A fitted model's guesses for materials that may not exist:

Compound  Symmetry  System  Method  Surface energy [J/m²]
MgNi2As2  I4/mmm  (001) surface  ML-r²SCAN  0.61